ML-r²SCAN predicts that triclinic BaAl4SnSbTe10 in P-1 has an optical dielectric constant calculated with r2SCAN of 8.7.

ML-r2SCAN+rVV10 gives P-31m PbSb2O6(11-20) on R-3m SrCN2(01-12) (remark: this method failed a lab check) an ideal work of separation of 1.14 J/m².

ML-HSE06 predicts that Mg2V3O8 in P43212 has a ΔEf of -2.67 eV atom⁻¹.

ML-r²SCAN predicts that the (001) surface of NaSrAs in P4/nmm has a VBM depth below vacuum of 2.60 eV.

ML-r²SCAN predicts that orthorhombic Tl2YOsO7(021) surface in Cmmm has a VBM depth below vacuum of 5.74 eV.

ML-r2SCAN+rVV10 with HSE06 band edges predicts that Fd-3m LiZn(110) on P-43n Ag3PO4(110) (remark: this method failed a lab check) has a φBn of 0.21 eV.

ML-r2SCAN+rVV10 gives amorphous 55Nb2O5·45SnO2 (remark: a learned potential made the glass) a mass density ρm of 4.81 g/cm3.

an ML model of a dielectric-dependent hybrid+SOC gives PbSnO3/KNbO3 on La0.5Bi0.5Al0.75Sc0.25O3(001) (remark: this method failed a lab check) an electron barrier from PbSnO3 into KNbO3 of -0.84 eV.

ML-r2SCAN with HSE06's shift predicts that amorphous B55Si31La14 oxynitride with 8% N (remark: a learned potential made the glass; this method failed a lab check) has a predicted Tauc bandgap Eg of 6.01 eV.

ML-r²SCAN predicts that As in Cu at 400 K has a grain boundary segregation free energy of -0.64 eV.

ML-r²SCAN gives the (001) surface of CuCo2InS4 in I-42m a VBM depth below vacuum of 5.51 eV.

ML-r²SCAN gives Zr/Te site exchange in monoclinic Zr5OsTe3 in C2/m (charge: 0) a total energy change on exchanging the positions of two nearby atoms of 2.90 eV.